At the ML-r2SCAN level, NiGe on ZnTe(001) shows an interfacial energy of 1.24 J/m^2.
At the ML-r2SCAN level, the interface between Na and 4H-SiC(0001̄) shows an interfacial energy of 1.95 J/m^2.
At the ML-r2SCAN level, the interface between Be₄B and F-terminated diamond(100) shows an interfacial energy of -2.69 J/m^2.
According to ML-r2SCAN, Fe3N on diamond(001) has an interfacial energy of 4.48 J/m^2.
At the ML-r2SCAN level, the interface between ErPt₂ and BAs(110) shows an interfacial energy of 0.88 J/m^2.
According to ML-r2SCAN, the interface between Yb and AlGaN₂(0001) has an interfacial energy of 0.15 J/m^2.
According to ML-r2SCAN, the interface between PdCu₃ and CdTe(110) has an interfacial energy of 0.80 J/m^2.
According to ML-r2SCAN, the interface between Hf₅Sn₃ and SiGe(100) has an interfacial energy of 0.29 J/m^2.
According to ML-r2SCAN, ZrRu2 on c-BN(001) has an interfacial energy of 3.18 J/m^2.
At the ML-r2SCAN level, the interface between CuSe₂ and BeTe(001) shows an interfacial energy of 0.12 J/m^2.
At the ML-r2SCAN level, Ti2Ga3 on InAlP2(001) shows an interfacial energy of 0.39 J/m^2.
At the ML-r2SCAN level, Ni3Sn4 on O-terminated diamond(111) shows an interfacial energy of -2.26 J/m^2.
At the ML-r2SCAN level, the interface between V₃B₂ and InGaP₂(001) shows an interfacial energy of 0.84 J/m^2.
At the ML-r2SCAN level, the interface between Fe₂B and InAs(110) shows an interfacial energy of 2.39 J/m^2.
According to ML-r2SCAN, the interface between BaSi and InAs(100) has an interfacial energy of -0.82 J/m^2.
At the ML-r2SCAN level, the interface between Ca and ZnTe(001) shows an interfacial energy of -3.83 J/m^2.